Estimates, from a fitted model

For each compound: ML-estimated band gap [electron volts]; ML-estimated shear modulus [GPa]; ML-estimated thermal conductivity [W/(m K)]; ML-estimated formation enthalpy per atom [eV/atom]
Ni$_{0.42}$Mg$_{0.58}$O: 3.9, 107, 14, -2.32
Cl1 Fe1 O4 Sr3: 2.3, 37.1, 3.3, -2.78
CuGa0.6Te2V0.4: 0.9, 20.9, 2.7, -0.34
Ag2 As3 S11 Tl11: 1.7, 8.2, 0.32, -0.30
ordered Ga$_{0.5}$Al$_{0.5}$Sb: 1.2, 31.8, 18, -0.25
Fe$_{0.82}$Ni$_{0.18}$MoO$_3$: 1.1, 56, 4.0, -1.82
Sr$_{2.7}$Ba$_{0.3}$FeCoO$_6$: 1.5, 56, 2.2, -2.45
Fe2 Hf1 S5: 0.71, 31.6, 3.0, -1.01
Eu1 S4 Si1 Tl1: 1.8, 14.8, 1.0, -1.27
Er$_{0.9}$Bi$_{0.1}$NiO$_3$: 0.65, 74, 3.2, -2.45
LiIn$_{0.75}$Ga$_{0.25}$Te$_2$: 1.8, 11.7, 2.4, -0.70
Sr$_{0.97}$Ba$_{0.03}$AlSiH: 0.62, 36.7, 4.4, -0.48
Cs$_2$AgBi$_{0.57}$Sb$_{0.43}$Br$_6$: 2.1, 8.9, 0.33, -1.24
SrHf$_{0.6}$Ti$_{0.4}$O$_3$: 3.6, 101, 4.2, -3.59
Ti$_{0.63}$Zr$_{0.37}$S$_2$: 0.9, 26.6, 4.4, -1.55
As2 Ge1 Mg1: 1.5, 27.4, 8, -0.34
BaLiTmTe3: 2.0, 20.1, 1.1, -1.63
Cs1 Ge1 Pr1 Se4: 2.3, 11.8, 0.69, -1.35
I6 Mn4 O1: 3.7, 9.5, 1.0, -0.93
As4 Na7 Nb1: 1.3, 14.4, 1.5, -0.59
NaGd0.9La0.1Se2: 2.9, 23.9, 1.8, -1.88
BaCd2N2 (space group P-3m1): 1.0, 48.2, 5.3, -0.25
K0.05Tl0.95SbTe3: 0.42, 11.7, 0.43, -0.17
orthorhombic SrMg$_{0.4}$Cd$_{0.6}$SnTe$_4$ (space group Fdd2): 1.0, 13.7, 0.45, -0.82
K$_{0.9}$Cr$_{0.9}$Sn$_{0.1}$Se$_2$: 1.2, 24.7, 1.6, -0.99
Sc0.01Y0.99N: 1.8, 127, 12, -1.95
Zr$_{0.0176}$Sn$_{1.7464}$H$_{2.529}$Br: 2.9, 7.4, 1.8, -0.15
LuAlTl2Te4: 1.1, 14.7, 0.46, -0.78
Na$_{2.4}$Li$_{0.6}$Sb: 1.2, 16.0, 1.6, -0.59
orthorhombic CsPbI$_{2.77}$Br$_{0.23}$ (space group Pnma): 1.8, 6.8, 0.22, -1.09
Cs1 La1 Se3 Zn1: 2.8, 13.3, 0.80, -1.66
Br3 Eu1 Rb1: 3.0, 8.4, 0.8, -2.26